Neural-network predictions (not calculations)

Task: estimate the ML-r2SCAN+rVV10 with HSE06 band edges result for the N$_{S}$ defect in monoclinic niobium sulfide (NbS$_3$) [P2$_1$/c, #14] (under the most favorable growth conditions for the defect) (remark: further charges may be stable).
Answer: formation energy with the Fermi level at midgap 1.94 eV

Task: estimate the ML-r2SCAN+rVV10 result for La2ZnSb4 [P-4m2].
Answer: predicted VBM–CBM gap 0.00 eV

Task: estimate the ML-r2SCAN meta-GGA result for the Vac$_{O}^{0}$ defect in monoclinic In$_2$Li$_2$O$_{16}$TeW$_3$ [P2, #3] (oxygen-rich environment).
Answer: energy of formation 2.07 eV

Task: estimate the ML-r2SCAN+rVV10 result for tetragonal Hf$_8$O$_{20}$SSe$_3$ [P$\bar{4}$m2, #115].
Answer: bulk elastic modulus 146 GPa

Task: estimate the ML-r2SCAN meta-GGA result for the (001) surface plane of tetragonal strontium palladium oxide (Sr$_3$PdO$_4$) [I4/mmm, #139].
Answer: ionization potential (IP) 2.93 eV

Q: What does ML-r2SCAN meta-GGA give for tetragonal Y-Mn-Pd-Ga compound YMnPd$_4$Ga$_2$ [P4/mmm, #123]?
A: The plasma energy ħω_p is 4.77 eV.

Task: estimate the ML-r2SCAN+rVV10 result for SiC(100) (F$\bar{4}$3m)/cubic NaCl(110) (remark: this method failed a lab check).
Answer: work of separation 0.89 J/m2

Q: What does ML-r2SCAN+rVV10 give for tetragonal CuInS$_2$(101)/cubic BaSnO$_3$(100), fit 2 (remark: this method failed a lab check)?
A: The work of separation is 0.95 J/m2.

Task: estimate the ML-HSE06 hybrid DFT result for In on Sr's site in SrO [Fm-3m] (remark: further charges may be stable).
Answer: donor level (0/+) above E$_v$ 3.92 eV

Q: What does ML-r2SCAN meta-GGA give for triclinic Ba$_2$Ge$_4$LaN$_9$Sn [P1, #1]?
A: The predicted VBM–CBM gap is 2.59 eV.

Task: estimate the ML-r2SCAN+rVV10 result for a-B–H (77 at.% B and 23 at.% H, mass density 1.439 g cm⁻³) (remark: a learned potential made the glass).
Answer: energy of formation 0.16 eV atom⁻¹

Task: estimate the ML-r2SCAN+rVV10 result for amorphous Ti59B41 oxide (remark: a learned potential made the glass).
Answer: energy of formation -2.97 eV atom⁻¹

Task: estimate the ML-r2SCAN with HSE06 band edges result for the Hf$_{i}$ defect in tetragonal calcium hafnium oxide (CaHf$_4$O$_9$) [I$\bar{4}$, #82] (remark: further charges may be stable).
Answer: donor level (0/+) above E$_v$ 4.92 eV

Task: estimate the ML-r2SCAN+rVV10 result for hexagonal HIPbSe [P6$_3$mc, #186].
Answer: predicted VBM–CBM gap 2.16 eV

Task: estimate the ML-r2SCAN meta-GGA result for the cubic Cr-Zn compound CrZn$_6$(210) surface [Fm$\bar{3}$m, #225].
Answer: workfunction 4.19 eV

Task: estimate the ML-r2SCAN meta-GGA result for tetragonal calcium indium tin fluoride (CaIn$_7$Sn$_8$F$_{39}$) [I4/m, #87].
Answer: effective mass of holes 6.1 mₑ

Task: estimate the ML-r2SCAN meta-GGA result for orthorhombic Ti-Co-Rh-Ag compound TiCoRhAg [Pmmm, #47].
Answer: bulk elastic modulus 171 GPa

Q: What does ML-r2SCAN+U give for monoclinic sodium cerium oxide (NaCeO$_2$) [P2$_1$/c, #14] (remark: without LO-TO splitting)?
A: The highest-frequency Γ mode without LO–TO splitting is 482 cm^-1.

Task: estimate the ML-r2SCAN+rVV10 result for monoclinic ZrTe$_3$(10$\bar{1}$)/orthorhombic MoO$_3$(100) (remark: this method failed a lab check).
Answer: work of separation 0.35 J/m2

Task: estimate the ML-r2SCAN+rVV10 result for skutterudite IrAs$_3$(110)/hexagonal Si$_3$N$_4$(10$\bar{1}$0) (remark: this method failed a lab check).
Answer: work of separation 2.05 J/m2

Q: What does ML-r2SCAN+rVV10 with HSE06 band edges give for P21/c TlAsS2(001) on P21/c ZnAs2(100)?
A: The valence band step from ZnAs$_2$ to TlAsS$_2$ is -1.27 eV.

Task: estimate the ML-r2SCAN meta-GGA result for ScMgNiZn [F-43m].
Answer: plasma energy ħω_p 5.71 eV

Q: What does ML-r2SCAN+rVV10 with HSE06 band edges give for the rhombohedral CaCO$_3$(0001)/β-BaCu$_4$S$_3$(011) heterointerface?
A: The valence band step from BaCu$_4$S$_3$ to CaCO$_3$ is -3.00 eV.

Q: What does ML-r2SCAN+rVV10 give for hexagonal Zn(0001)/tetragonal BaAu$_2$O$_4$(110) (remark: this method failed a lab check)?
A: The work of separation is 2.38 J/m2.